Estimates, from a fitted model

For each compound: ML-estimated a-axis lattice constant [angstroms]; ML-estimated Debye temperature Θ_D [kelvins]; ML-estimated volume per atom [Å³/atom]; ML-estimated formation enthalpy per atom [eV/at.]; ML-estimated Young's modulus [GPa]
Nb₀.₆₈Hf₀.₃₂As [I4₁md, tetragonal] is 3.542 400 17.82 -0.9 211
Sn₀.₇₀₄Te₁.₀₀₈Pd₂.₀₃₆Au₀.₂₅₂ [Pm-3m, cubic] is 6.032 180 19.31 -0.44 65
Mg₁.₉Li₀.₁Ge₀.₈Sn₀.₂ [Fm-3m, cubic] is 7.25 440 22.2 -0.35 91
Au₀.₇₃Ga₀.₂₇ [Fm-3m, cubic] is 7.39 140 16.61 -0.14 56
Gd₂ClO [P6₃/mmc, hexagonal] is 3.755 260 19.86 -2.6 98
Zr0.07Al0.93Hg [Pm-3m] is 5.978 180 19.66 -0.09 60
SrMgSbF [P4/nmm] is 4.457 290 23.7 -2.1 68
BaFeIn [P6₃/mmc, hexagonal] is 5.372 150 28.7 -0.14 38.6
Ti₂MgC [P6₃/mmc, hexagonal] is 3.030 560 14.94 -0.53 174
Ge₀.₉₇Bi₀.₀₃ [Fd-3m, cubic] is 7.02 320 23.3 0.03 98
Dy0.8La0.2Hg [Pm-3m] is 4.178 170 25.6 -0.59 70
SrMn2 [Fd-3m] is 7.56 240 22.6 0.10 56
CaLuAlO₄ [I4/mmm, tetragonal] is 3.871 560 11.24 -3.6 242
SnBiO₂Cl [I4/mmm, tetragonal] is 4.305 230 18.37 -1.4 72
HoPdMg [P-62m, hexagonal] is 7.56 210 21.3 -0.70 59
terbium ruthenate (Tb₂Ru₂O₇) [Fd-3m, cubic] is 10.55 480 11.98 -2.5 220
SrNiSn [P63/mmc] is 5.124 230 24.8 -0.48 64
Mg₂PbPt₂ [P4/mbm, tetragonal] is 6.81 220 19.20 -0.59 98
KCa₁₂Ge₄S₂O₂₆F [R-3m, rhombohedral] is 10.09 460 13.83 -2.9 91
Gd₀.₇₂Y₀.₂₈Ni₃ [R-3m, rhombohedral] is 5.025 320 14.60 -0.37 154
BAs₂BiO₈ [I4₁/amd, tetragonal] is 7.16 380 12.40 -1.7 112
Sr₂P₃S [P6/mmm, hexagonal] is 7.40 310 24.4 -1.3 73
Zr₂SnN [P6₃/mmc, hexagonal] is 3.340 360 17.08 -1.3 188
DyMgTl [P-62m, hexagonal] is 7.54 250 24.9 -0.42 95